Estimates for ideal, clean interfaces

ML-r²SCAN+rVV10 predicts that P63/mmc Ta4AlC3(0001) on P-3m1 HfS2(0001) (remark: this method failed a lab check: work of separation) has a work of separation (WoS) of 1.72 J m⁻².
ML-r²SCAN+rVV10 predicts that Pm-3m BaSnO3(110) on P4/nmm BiOBr(001) has a work of separation (WoS) of 0.38 J m⁻².
ML-r²SCAN+rVV10 gives P2/c ScNbO$_4$(010) with a Pnnm CuSe$_2$(010) overlayer (remark: this method failed a lab check: work of separation) a work of separation (WoS) of 0.44 J m⁻².
ML-r²SCAN+rVV10 gives Pm$\bar{3}$m PbTiO$_3$(100) with an I4$_1$/amd YSi$_2$(001) overlayer (remark: this method failed a lab check: work of separation) a work of separation (WoS) of 1.5 J m⁻².
ML-r²SCAN+rVV10 gives a film of CsCl-type TmTl(100) on tetragonal Cu₂ZnGeS₄(001) (remark: this method failed a lab check: work of separation) a work of separation (WoS) of 3.35 J m⁻².
ML-r²SCAN+rVV10 predicts that I4$_1$/amd LuVO$_4$(110) with a P6$_3$/mmc Zr(10$\bar{1}$0) overlayer (remark: this method failed a lab check: work of separation) has a work of separation (WoS) of 3.46 J m⁻².
ML-r²SCAN+rVV10 gives Fm$\bar{3}$m Al(111) with a P$\bar{3}$1c Ti$_6$O(0001) overlayer a work of separation (WoS) of 3.66 J m⁻².
ML-r²SCAN+rVV10 gives P6/mmm SrAg$_5$(10$\bar{1}$0) with an Im$\bar{3}$m V(111) overlayer a work of separation (WoS) of 2.81 J m⁻².
ML-r²SCAN+rVV10 gives Y(0001) on a ζ-Fe2N-type Mo$_2$C(101) substrate (remark: this method has passed no lab check, and failed one on pairs that react) an interfacial cleavage energy of 3.68 J m⁻².
ML-r²SCAN+rVV10 gives Fm-3m YB12(100) on Pnma Ba3GeO(010) (remark: this method failed a lab check: work of separation) a work of separation (WoS) of 1.57 J m⁻².
ML-r²SCAN+rVV10 gives Fm-3m LiI(110) on Pm-3m CsPbBr3(110) a work of separation (WoS) of 0.3 J m⁻².
ML-r²SCAN+rVV10 gives P6$_3$/mmc MnBi(10$\bar{1}$0) with a C2/m NbSb$_2$(001) overlayer a work of separation (WoS) of 1.59 J m⁻².
ML-r²SCAN+rVV10 gives P6/mmm TiB$_2$(0001) with a Pm$\bar{3}$m MgPd(110) overlayer a work of separation (WoS) of 3.68 J m⁻².
ML-r²SCAN+rVV10 gives Fd$\bar{3}$m LaPt$_2$(100) with a Pm$\bar{3}$m MgPd(110) overlayer a work of separation (WoS) of 2.41 J m⁻².
ML-r²SCAN+rVV10 gives R3m RbIO3(11-20) on R-3m TlBiTe2(10-14) a work of separation (WoS) of 0.37 J m⁻².
ML-r²SCAN+rVV10 gives Cmcm NbB(001) on P6/mmm AlB2(10-11) a work of separation (WoS) of 3.42 J m⁻².
ML-r²SCAN+rVV10 gives P2$_1$/m V$_2$O$_5$(001) with a Pm$\bar{3}$m LiTl(110) overlayer (remark: this method failed a lab check: work of separation) a work of separation (WoS) of 1.96 J m⁻².
ML-r²SCAN+rVV10 predicts that Pnma NiSi(011) on Pnna GeAsSe(001) (remark: this method failed a lab check: work of separation) has a work of separation (WoS) of 0.55 J m⁻².
ML-r²SCAN+rVV10 predicts that Pmmn Cu3Al(001) on Pnnm NiSb2(010) has a work of separation (WoS) of 1.59 J m⁻².
ML-r²SCAN+rVV10 gives P2$_1$/c TaON(100) with a Pnma Ir$_2$Si(010) overlayer (remark: this method failed a lab check: work of separation) a work of separation (WoS) of 1.47 J m⁻².
ML-r²SCAN+rVV10 predicts that I4/mmm In(001) with a Pm$\bar{3}$m TmMg(100) overlayer has a work of separation (WoS) of 2.39 J m⁻².
ML-r²SCAN+rVV10 gives P42/mnm CoGa3(111) on R-3m Sb(0001) a work of separation (WoS) of 0.91 J m⁻².
ML-r²SCAN+rVV10 gives Li(110) on an anti-CdI2-type Ta$_2$C(01$\bar{1}$1) substrate (remark: this method has passed no lab check, and failed one on pairs that react) an interfacial cleavage energy of 2.1 J m⁻².
ML-r²SCAN+rVV10 gives P-3m1 Ag2BaS2(0001) on Fm-3m CeO2(111) a work of separation (WoS) of 0.63 J m⁻².
ML-r²SCAN+rVV10 predicts that P2/c InTaO$_4$(010) with an I4/mmm VNi$_3$(001) overlayer (remark: this method failed a lab check: work of separation) has a work of separation (WoS) of 3.05 J m⁻².
ML-r²SCAN+rVV10 predicts that F$\bar{4}$3m GaAs(110) with an I4/m Ba$_2$CaWO$_6$(112) overlayer has a work of separation (WoS) of 0.95 J m⁻².
ML-r²SCAN+rVV10 gives Fe(110) on an YB-terminated aluminium diboride-type YB$_2$(11$\bar{2}$1) substrate (remark: this method has passed no lab check, and failed one on pairs that react) an interfacial cleavage energy of 4.1 J m⁻².
ML-r²SCAN+rVV10 gives I4/mcm Zr$_2$Ni(101) with a P$\bar{6}$m2 MoC(10$\bar{1}$0) overlayer a work of separation (WoS) of 4.69 J m⁻².
ML-r²SCAN+rVV10 predicts that Hf(0001) on a CrB-type TaB(101) substrate (remark: this method has passed no lab check, and failed one on pairs that react) has an interfacial cleavage energy of 4.3 J m⁻².
ML-r²SCAN+rVV10 gives Cu(001) on SiC(110) (zinc blende structure) (remark: this method failed its lab check) an interfacial cleavage energy of 2.88 J m⁻².
ML-r²SCAN+rVV10 gives Fm$\bar{3}$m ThN(100) with a Pm$\bar{3}$m VIr$_3$(100) overlayer a work of separation (WoS) of 3.76 J m⁻².
ML-r²SCAN+rVV10 predicts that Pm$\bar{3}$m Ti$_3$AlN(100) with a Fd$\bar{3}$m MgCu$_2$(111) overlayer has a work of separation (WoS) of 3.05 J m⁻².